a-SiO2/(V,Gd)Ox/a-HfO2 (V:Gd = 75:25 in the interlayer)
functional: ML-DFT-r2SCAN
remark: a learned potential made the glass; this method failed a lab check; the HfO2 is largely crystalline
Vth shift: -0.24 V

a-SiO2/(Al,Lu)Ox/a-HfO2 (Al:Lu = 75:25 in the interlayer)
functional: ML-DFT-r2SCAN
remark: a learned potential made the glass; this method failed a lab check; the HfO2 is largely crystalline
Vth shift: 0.03 V

a-SiO2/(Be,Sm)Ox/a-HfO2 (Be:Sm = 75:25 in the interlayer)
functional: ML-DFT-r2SCAN
remark: a learned potential made the glass; this method failed a lab check; the HfO2 is largely crystalline
Vth shift: -0.11 V

a-SiO2/(Lu,Y)Ox/a-HfO2 (Lu:Y = 50:50 in the interlayer)
functional: ML-DFT-r2SCAN
remark: a learned potential made the glass; this method failed a lab check; the HfO2 is largely crystalline
Vth shift: -0.31 V

a-SiO2/(B,Be)Ox/a-HfO2 (B:Be = 50:50 in the interlayer)
functional: ML-DFT-r2SCAN
remark: a learned potential made the glass; this method failed a lab check; the HfO2 is largely crystalline
Vth shift: 0.00 V

amorphous SiO2/HfO2 with an oxide layer of 75% Sm and 25% V
functional: ML-DFT-r2SCAN
remark: a learned potential made the glass; this method failed a lab check; the HfO2 is largely crystalline
Vth shift: -0.38 V

a-SiO2/(Yb,Pb)Ox/a-HfO2 (Yb:Pb = 75:25 in the interlayer)
functional: ML-DFT-r2SCAN
remark: a learned potential made the glass; this method failed a lab check; the HfO2 is largely crystalline
Vth shift: -0.45 V

a-SiO2/(La,P)Ox/a-HfO2 (La:P = 50:50 in the interlayer)
functional: ML-DFT-r2SCAN
remark: a learned potential made the glass; this method failed a lab check; the HfO2 is largely crystalline
Vth shift: -0.49 V

a-SiO2/(Ba,Li)Ox/a-HfO2 (Ba:Li = 50:50 in the interlayer)
functional: ML-DFT-r2SCAN
remark: a learned potential made the glass; this method failed a lab check; the HfO2 is largely crystalline
Vth shift: -1.20 V

a-SiO2/(Eu,Mo)Ox/a-HfO2 (Eu:Mo = 50:50 in the interlayer)
functional: ML-DFT-r2SCAN
remark: a learned potential made the glass; this method failed a lab check; the HfO2 is largely crystalline
Vth shift: -0.31 V

a-SiO2/(Be,Mo)Ox/a-HfO2 (Be:Mo = 75:25 in the interlayer)
functional: ML-DFT-r2SCAN
remark: a learned potential made the glass; this method failed a lab check; the HfO2 is largely crystalline
Vth shift: 0.08 V

amorphous SiO2/HfO2 stack with a layer of sodium oxide
functional: ML-DFT-r2SCAN
remark: a learned potential made the glass; this method failed a lab check; the HfO2 is largely crystalline
Vth shift: -1.63 V

amorphous SiO2/HfO2 stack with a layer of tellurium oxide
functional: ML-DFT-r2SCAN
remark: a learned potential made the glass; this method failed a lab check; the HfO2 is largely crystalline
Vth shift: -0.91 V

a-SiO2/(Ga,Nb)Ox/a-HfO2 (Ga:Nb = 75:25 in the interlayer)
functional: ML-DFT-r2SCAN
remark: a learned potential made the glass; this method failed a lab check; the HfO2 is largely crystalline
Vth shift: 0.09 V

a-SiO2/(Pb,P)Ox/a-HfO2 (Pb:P = 50:50 in the interlayer)
functional: ML-DFT-r2SCAN
remark: a learned potential made the glass; this method failed a lab check; the HfO2 is largely crystalline
Vth shift: -0.76 V

a-SiO2/(Sm,Mg)Ox/a-HfO2 (Sm:Mg = 75:25 in the interlayer)
functional: ML-DFT-r2SCAN
remark: a learned potential made the glass; this method failed a lab check; the HfO2 is largely crystalline
Vth shift: -0.48 V

a-SiO2/(Ra,Eu)Ox/a-HfO2 (Ra:Eu = 75:25 in the interlayer)
functional: ML-DFT-r2SCAN
remark: a learned potential made the glass; this method failed a lab check; the HfO2 is largely crystalline
Vth shift: -1.04 V

a-SiO2/(Nd,Sr)Ox/a-HfO2 (Nd:Sr = 75:25 in the interlayer)
functional: ML-DFT-r2SCAN
remark: a learned potential made the glass; this method failed a lab check; the HfO2 is largely crystalline
Vth shift: -0.77 V

a-SiO2/(Sn,Li)Ox/a-HfO2 (Sn:Li = 75:25 in the interlayer)
functional: ML-DFT-r2SCAN
remark: a learned potential made the glass; this method failed a lab check; the HfO2 is largely crystalline
Vth shift: -0.27 V

a-SiO2/(Rb,In)Ox/a-HfO2 (Rb:In = 75:25 in the interlayer)
functional: ML-DFT-r2SCAN
remark: a learned potential made the glass; this method failed a lab check; the HfO2 is largely crystalline
Vth shift: -1.71 V

a-SiO2/(La,Ag)Ox/a-HfO2 (La:Ag = 75:25 in the interlayer)
functional: ML-DFT-r2SCAN
remark: a learned potential made the glass; this method failed a lab check; the HfO2 is largely crystalline
Vth shift: -0.82 V

a-SiO2/(Sr,W)Ox/a-HfO2 (Sr:W = 75:25 in the interlayer)
functional: ML-DFT-r2SCAN
remark: a learned potential made the glass; this method failed a lab check; the HfO2 is largely crystalline
Vth shift: -0.91 V

a-SiO2/(Mg,Al)Ox/a-HfO2 (Mg:Al = 75:25 in the interlayer)
functional: ML-DFT-r2SCAN
remark: a learned potential made the glass; this method failed a lab check; the HfO2 is largely crystalline
Vth shift: -0.25 V

amorphous SiO2/HfO2 with an oxide layer of 50% Al and 50% Gd
functional: ML-DFT-r2SCAN
remark: a learned potential made the glass; this method failed a lab check; the HfO2 is largely crystalline
Vth shift: -0.21 V

a-SiO2/(Gd,Pm)Ox/a-HfO2 (Gd:Pm = 75:25 in the interlayer)
functional: ML-DFT-r2SCAN
remark: a learned potential made the glass; this method failed a lab check; the HfO2 is largely crystalline
Vth shift: -0.48 V

a-SiO2/(Al,Sm)Ox/a-HfO2 (Al:Sm = 75:25 in the interlayer)
functional: ML-DFT-r2SCAN
remark: a learned potential made the glass; this method failed a lab check; the HfO2 is largely crystalline
Vth shift: -0.08 V

amorphous SiO2/HfO2 stack with a layer of rubidium oxide
functional: ML-DFT-r2SCAN
remark: a learned potential made the glass; this method failed a lab check; the HfO2 is largely crystalline
Vth shift: -2.19 V

amorphous SiO2–HfO2 dielectric stack whose samarium oxide interlayer contains 3.6×10¹⁴ cations per square centimetre
functional: ML-DFT-r2SCAN
remark: a learned potential made the glass; this method failed a lab check; the HfO2 is largely crystalline
Vth shift: -0.49 V

a-SiO2/(Ga,U)Ox/a-HfO2 (Ga:U = 75:25 in the interlayer)
functional: ML-DFT-r2SCAN
remark: a learned potential made the glass; this method failed a lab check; the HfO2 is largely crystalline
Vth shift: 0.07 V

a-SiO2/(La,Yb)Ox/a-HfO2 (La:Yb = 50:50 in the interlayer)
functional: ML-DFT-r2SCAN
remark: a learned potential made the glass; this method failed a lab check; the HfO2 is largely crystalline
Vth shift: -0.47 V

a-SiO2/(Eu,Y)Ox/a-HfO2 (Eu:Y = 75:25 in the interlayer)
functional: ML-DFT-r2SCAN
remark: a learned potential made the glass; this method failed a lab check; the HfO2 is largely crystalline
Vth shift: -0.40 V

a-SiO2/(Bi,W)Ox/a-HfO2 (Bi:W = 50:50 in the interlayer)
functional: ML-DFT-r2SCAN
remark: a learned potential made the glass; this method failed a lab check; the HfO2 is largely crystalline
Vth shift: -0.48 V